Estimates for ideal, clean interfaces

With ML-estimated r2SCAN+rVV10, we obtain for cubic ScAl$_3$(100) on top of tetragonal MoSi$_2$(001) a work of separation of 2.63 J/m².
With ML-estimated r2SCAN+rVV10, we obtain for cubic CoSi$_2$(110) on top of tetragonal ZnGeP$_2$(110) (remark: this method failed a lab check: work of separation) a work of separation of 2.23 J/m².
With ML-estimated r2SCAN+rVV10, we obtain for P63/mmc Ti(0001) on Fm-3m YSe(100) a work of separation of 2.06 J/m².
With ML-estimated r2SCAN+rVV10, we obtain for hexagonal AuSn(10$\bar{1}$1) on top of tetragonal PtS(001) (remark: this method failed a lab check: work of separation) a work of separation of 1.15 J/m².
With ML-estimated r2SCAN+rVV10, we obtain for C2/m TaSb2(001) on Pm-3m Na3OCl(110) (remark: this method failed a lab check: work of separation) a work of separation of 0.96 J/m².
With ML-estimated r2SCAN+rVV10, we obtain for face-centered cubic Th(111) on top of trigonal Ta$_2$C(0001) a work of separation of 3.5 J/m².
Calculations on P6/mmm NdGa2(10-11) on Pnma SrCO3(001) with ML-estimated r2SCAN+rVV10 (remark: this method failed a lab check: work of separation) yield a work of separation of 0.85 J/m².
Calculations on cubic MgRh$_2$O$_4$(110) on top of cubic CoCr$_2$O$_4$(110) with ML-estimated r2SCAN+rVV10 yield a work of separation of 4 J/m².
Calculations on orthorhombic Zr$_3$AlN(001) on top of MAX-phase Ti$_2$GaN(0001) with ML-estimated r2SCAN+rVV10 yield a work of separation of 3.58 J/m².
Calculations on tetragonal Ta$_2$B(101) on top of cubic TiN(100) with ML-estimated r2SCAN+rVV10 yield a work of separation of 3.53 J/m².
With ML-estimated r2SCAN+rVV10, we obtain for B1 TbTe(100) on top of rhombohedral Ti$_8$C$_5$(01$\bar{1}$2) a work of separation of 1.52 J/m².
Calculations on monoclinic Al$_2$O$_3$(100) on top of orthorhombic CuSbS$_2$(001) with ML-estimated r2SCAN+rVV10 yield a work of separation of 0.39 J/m².
With ML-estimated r2SCAN+rVV10, we obtain for hexagonal Y$_5$Ge$_3$(10$\bar{1}$0) on top of hexagonal Tm(10$\bar{1}$1) a work of separation of 2.37 J/m².
Calculations on hexagonal Hf$_2$S(0001) on top of tetragonal CsAgO(110) with ML-estimated r2SCAN+rVV10 (remark: this method failed a lab check: work of separation) yield a work of separation of 2.26 J/m².
With ML-estimated r2SCAN+rVV10, we obtain for cubic InAs(111)A on top of cubic C(111) a work of separation of 2.78 J/m².
Calculations on inverse perovskite Ti$_3$AlN(111) on top of hexagonal Hf$_3$Al$_3$C$_5$(0001) with ML-estimated r2SCAN+rVV10 yield a work of separation of 3.2 J/m².
With ML-estimated r2SCAN+rVV10, we obtain for Pm-3m Ti3AlN(110) on Im-3m Na(110) a work of separation of 1.13 J/m².
Calculations on tetragonal TaAs(001) on top of orthorhombic PtSi(100) with ML-estimated r2SCAN+rVV10 yield a work of separation of 2.64 J/m².
Calculations on cubic ScPt$_3$(100) on top of monoclinic TaON(111) with ML-estimated r2SCAN+rVV10 (remark: this method failed a lab check: work of separation) yield a work of separation of 2.24 J/m².
With ML-estimated r2SCAN+rVV10, we obtain for hexagonal Si$_3$N$_4$(10$\bar{1}$0) on top of cubic PbS(111) a work of separation of 2.18 J/m².
With ML-estimated r2SCAN+rVV10, we obtain for Pm-3m Pd3Sn(110) on P-42m AgIn5Se8(001) (remark: this method failed a lab check: work of separation) a work of separation of 1.45 J/m².
With ML-estimated r2SCAN+rVV10, we obtain for hexagonal Ti$_2$GaC(0001) on top of hexagonal Hf$_5$Al$_3$N(10$\bar{1}$0) a work of separation of 3.88 J/m².
With ML-estimated r2SCAN+rVV10, we obtain for tetragonal Tb$_2$O$_2$Te(103) on top of pyrite-type PtAs$_2$(110) a work of separation of 0.92 J/m².
With ML-estimated r2SCAN+rVV10, we obtain for orthorhombic FeAl$_6$(111) on top of tetragonal Ta$_2$Ni(101) a work of separation of 4.33 J/m².
Calculations on the scheelite-type SrMoO$_4$(112)–Os(0001) interface with ML-estimated r2SCAN+rVV10 (remark: this method failed a lab check: a work of adhesion's change between two substrates) yield a work of separation of 0.9 J/m².
Calculations on Fd-3m Si(100) on I-4 Cu2ZnGeTe4(001) with ML-estimated r2SCAN+rVV10 yield a work of separation of 1.6 J/m².
With ML-estimated r2SCAN+rVV10, we obtain for cubic VN(100) on top of cubic RbHgF$_3$(100) (remark: this method failed a lab check: work of separation) a work of separation of 2.34 J/m².
With ML-estimated r2SCAN+rVV10, we obtain for tetragonal Y$_2$BiO$_2$(101) on top of β-Co(100) a work of separation of 1.56 J/m².
Calculations on the caesium chloride-type RuSi(110)–Ir(001) interface with ML-estimated r2SCAN+rVV10 (remark: this method has passed no lab check, and failed one on pairs that react) yield a work of separation of 4.71 J/m².
With ML-estimated r2SCAN+rVV10, we obtain for orthorhombic Si$_2$N$_2$O(100) on top of rhombohedral KLaTe$_2$(0001) a work of separation of 0.72 J/m².
Calculations on hexagonal Re(0001) on top of tetragonal PtS(112) with ML-estimated r2SCAN+rVV10 (remark: this method failed a lab check: work of separation) yield a work of separation of 2.93 J/m².
Calculations on hexagonal NiSb(10$\bar{1}$1) on top of tetragonal CuGaS$_2$(110) with ML-estimated r2SCAN+rVV10 (remark: this method failed a lab check: work of separation) yield a work of separation of 1.28 J/m².